Estimates for ideal, clean interfaces

With ML-r2SCAN+rVV10, we obtain for P4/mmm MnPt(110) on I4/mcm CoSn2(110) an interfacial work of separation of 2.59 J m-2. Calculations on Hf3AlN(001)/VTc(111) with ML-r2SCAN+rVV10 yield an interfacial work of separation of 4.15 J m-2. Calculations on ZrTe2(0001)/V3Sb(100) with ML-r2SCAN+rVV10 yield an interfacial work of separation of 1.54 J m-2. Calculations on Pm-3m ScPd3(110) on Fm-3m Pb(100) with ML-r2SCAN+rVV10 yield an interfacial work of separation of 2.47 J m-2. Calculations on CuAl(11-2)/Ir(111) with ML-r2SCAN+rVV10 yield an interfacial work of separation of 4.46 J m-2. Calculations on CaAg(010)/Sn(110) with ML-r2SCAN+rVV10 yield an interfacial work of separation of 1.63 J m-2. With ML-r2SCAN+rVV10, we obtain for Nb3B4(001)/Mo2N(001) an interfacial work of separation of 3.91 J m-2. Calculations on TiH2(101)/Sr3SnO(100) with ML-r2SCAN+rVV10 yield an interfacial work of separation of 1.13 J m-2. With ML-r2SCAN+rVV10, we obtain for the Co(0001)–Ti5Si3(10−10) interface (remark: this method has passed no lab check, and failed one on pairs that react) an interfacial work of separation of 4.4 J m-2. Calculations on Co2Al9(101)/IrGe4(0001) with ML-r2SCAN+rVV10 yield an interfacial work of separation of 2.69 J m-2. Calculations on Ti2N(110)/ThCu2P2(0001) with ML-r2SCAN+rVV10 (remark: this method failed a lab check: work of separation) yield an interfacial work of separation of 3.2 J m-2. Calculations on P4/nmm TaMoN(001) on P41212 Ti5Si4(001) with ML-r2SCAN+rVV10 yield an interfacial work of separation of 2.28 J m-2.